Neither calculated nor measured, every value below is a machine-learned model's estimate of what the named method would find. Some random noise has been added.

For the segregation energy for an extra Mo atom between lattice sites at the boundary between Ge (001) and a film of Tl (hcp) (remark: an idealized interface), the estimated DFT (r2SCAN) value is -0.8 eV.
Within the estimated DFT (r2SCAN) approximation, the segregation energy (energy change on moving the dopant from inside the semiconductor to its most stable interface site) for one C atom in place of a host Si atom at the interface between HfGe₂ and Si (110) (remark: an idealized interface) takes the value -0.8 eV.
The value we adopt for the estimated hybrid DFT (HSE06) binding energy of the complex (neutral defects, positive if bound) of a selenium-on-germanium substitution neighboring a palladium-on-germanium substitution (Se$_{\mathrm{Ge}}$–Pd$_{\mathrm{Ge}}$) in zincblende SiGe (compositionally ordered alloy) is about 1.7 eV.
The entry for interstitial Ag neighboring Pt at a substitutional site in Si-I records the estimated hybrid DFT (HSE06) complex binding energy (positive = bound) for neutral pair from neutral constituents as 1.1 eV.
The pair binding energy (energy released on pairing) for neutral defects obtained with estimated hybrid DFT (HSE06) for the Ruᵢ–Cu_Sc center in C-type Sc₂O₃ is about 4.91 eV.
For the vacancy-Co pair (v_B–Co_i) in cubic boron monoarsenide (#216), the pair binding energy (energy cost of separating the pair) for neutral defects at the estimated hybrid DFT (HSE06) level of theory is 3.48 eV.
Evaluating the solute segregation energy (energy with the dopant at its preferred interface site less that with it in the semiconductor) for a single Na interstitial in the interfacial region of ScGa₂/Si (001) (remark: an idealized interface) with estimated DFT (r2SCAN) gives -0.6 eV.
Evaluating the incremental binding energy (separate cluster and interstitial minus the combined complex, all neutral) for the S interstitial bound to a vacancy with one N on neighbouring lattice sites in elemental silicon-I with estimated hybrid DFT (HSE06) gives 5.48 eV.
What does estimated hybrid DFT (HSE06) give for the binding energy (positive if they attract) (between neutral defects) of a pair made of a molybdenum interstitial and a chlorine interstitial in tetragonal tin monoxide? about 0.5 eV.
Estimated r2SCAN+rVV10 work of separation (relaxed separated slabs minus the joined interface, per unit area, with the impurity on its preferred side) for the interface between Ir (001) and Bi₂O₃ (010) (bismite structure) containing Cl at 4.1 atoms per nm² (remark: this method failed a lab check: a work of adhesion's change between two substrates): 0.4 J/m^2.
Method: estimated hybrid DFT (HSE06); property: binding energy (positive if they attract) (between neutral defects); structure: a Sb substitutional on As complexed with the H interstitial in zinc-blende BAs; value: 0.7 eV.
